# A fitted model's guesses

According to ML-r2SCAN+rVV10 shifted to the HSE06 gap, SrMgGe2Se4 in P2/m, No. 10 has a direct absorption onset at α = 10 μm⁻¹ of 2.50 eV.

At the ML-r2SCAN shifted to the HSE06 gap level, lithium calcium aluminum nitride (LiCaAl3N4) in I4_1/a, No. 88 shows a direct absorption onset at α = 10 μm⁻¹ of 5.19 eV.

At the ML-r2SCAN+rVV10 shifted to the HSE06 gap level, In3Se2S2 in Cm, No. 8 shows a direct absorption onset at α = 10 μm⁻¹ of 2.12 eV.

According to ML-r2SCAN shifted to the HSE06 gap, Ba2PrAsO6 in Fm-3m, No. 225 has a direct absorption onset at α = 10 μm⁻¹ of 6.35 eV.

According to ML-r2SCAN shifted to the HSE06 gap, zinc manganese sulfide (ZnMnS2) in R3m, No. 160 has a direct absorption onset at α = 10 μm⁻¹ of 3.88 eV.

At the ML-r2SCAN shifted to the HSE06 gap level, NaYMnRuF9 in P2_1/m, No. 11 shows a direct absorption onset at α = 10 μm⁻¹ of 5.26 eV.

According to ML-r2SCAN shifted to the HSE06 gap, silver scandium fluoride (Ag5ScF8) in I-4, No. 82 has a direct absorption onset at α = 10 μm⁻¹ of 4.96 eV.

At the ML-r2SCAN+rVV10 shifted to the HSE06 gap level, H31C27N11O4 in P63mc shows a direct absorption onset at α = 10 μm⁻¹ of 4.47 eV.

At the ML-r2SCAN shifted to the HSE06 gap level, BeInGaSe2S2 in P-1, No. 2 shows a direct absorption onset at α = 10 μm⁻¹ of 3.72 eV.

According to ML-r2SCAN+rVV10 shifted to the HSE06 gap, C18H8F2Se2 in P2_1/c, No. 14 has a direct absorption onset at α = 10 μm⁻¹ of 3.18 eV.

At the ML-r2SCAN shifted to the HSE06 gap level, RbSbF4 in Pmmn, No. 59 shows a direct absorption onset at α = 10 μm⁻¹ of 6.02 eV.

According to ML-r2SCAN+rVV10 shifted to the HSE06 gap, CsGeCeTe3 in P2_1/m, No. 11 has a direct absorption onset at α = 10 μm⁻¹ of 2.38 eV.

At the ML-r2SCAN+U shifted to the HSE06 gap level, SrMnF4 in C2/c shows a direct absorption onset at α = 10 μm⁻¹ of 8.46 eV.

At the ML-r2SCAN shifted to the HSE06 gap level, Mo3SeO12 in Pm, No. 6 shows a direct absorption onset at α = 10 μm⁻¹ of 3.86 eV.

At the ML-r2SCAN+rVV10 shifted to the HSE06 gap level, barium aluminum scandium sulfide (Ba2AlScS5) in Pnma, No. 62 shows a direct absorption onset at α = 10 μm⁻¹ of 4.09 eV.

According to ML-r2SCAN shifted to the HSE06 gap + SOC, lanthanum copper oxide (LaCuO2) in P6_3/mmc, No. 194 has a direct absorption onset at α = 10 μm⁻¹ of 3.97 eV.

At the ML-r2SCAN+rVV10 shifted to the HSE06 gap level, Sr5Sb2N2 in Cmce, No. 64 shows a direct absorption onset at α = 10 μm⁻¹ of 1.84 eV.

At the ML-r2SCAN+U shifted to the HSE06 gap level, potassium rubidium bismuth fluoride (K2RbBiF6) in P-1, No. 2 shows a direct absorption onset at α = 10 μm⁻¹ of 6.53 eV.

At the ML-r2SCAN+U shifted to the HSE06 gap level, potassium protactinium nickel oxide (K2PaNi2O7) in C2/m, No. 12 shows a direct absorption onset at α = 10 μm⁻¹ of 2.24 eV.

At the ML-r2SCAN+rVV10 shifted to the HSE06 gap level, sodium cesium aluminum antimonide (Na2CsAlSb2) in Ibam, No. 72 shows a direct absorption onset at α = 10 μm⁻¹ of 2.29 eV.

According to ML-r2SCAN+rVV10 shifted to the HSE06 gap, Tl2GeIFCl2 in I4mm, No. 107 has a direct absorption onset at α = 10 μm⁻¹ of 2.92 eV.

According to ML-r2SCAN+rVV10 shifted to the HSE06 gap, Na2H3IO6 in R3, No. 146 has a direct absorption onset at α = 10 μm⁻¹ of 5.60 eV.

According to ML-r2SCAN shifted to the HSE06 gap, RbH2VO4 in I-42d, No. 122 has a direct absorption onset at α = 10 μm⁻¹ of 5.37 eV.

According to ML-r2SCAN shifted to the HSE06 gap, KVWO5 in P-1 has a direct absorption onset at α = 10 μm⁻¹ of 2.56 eV.

At the ML-r2SCAN+U shifted to the HSE06 gap level, Ca6ZnNiO8 in P4/mmm shows a direct absorption onset at α = 10 μm⁻¹ of 5.08 eV.

At the ML-r2SCAN shifted to the HSE06 gap level, potassium barium tantalum oxide (KBaTaO4) in I4mm, No. 107 shows a direct absorption onset at α = 10 μm⁻¹ of 5.34 eV.

At the ML-r2SCAN shifted to the HSE06 gap level, Cs3VO3S in P-1, No. 2 shows a direct absorption onset at α = 10 μm⁻¹ of 4.45 eV.

According to ML-r2SCAN shifted to the HSE06 gap + SOC, RbHgSbF6 in P312 has a direct absorption onset at α = 10 μm⁻¹ of 4.26 eV.

According to ML-r2SCAN shifted to the HSE06 gap, InAs(P2O7)2 in Pna2_1, No. 33 has a direct absorption onset at α = 10 μm⁻¹ of 6.61 eV.

At the ML-r2SCAN shifted to the HSE06 gap level, CsLi2In3F12 in R-3m shows a direct absorption onset at α = 10 μm⁻¹ of 7.60 eV.

According to ML-r2SCAN+rVV10 shifted to the HSE06 gap, rubidium thorium tin telluride (Rb2ThSnTe4) in P2/m, No. 10 has a direct absorption onset at α = 10 μm⁻¹ of 2.46 eV.

At the ML-r2SCAN+rVV10 shifted to the HSE06 gap level, calcium oxide (Ca5O7) in P-1, No. 2 shows a direct absorption onset at α = 10 μm⁻¹ of 5.97 eV.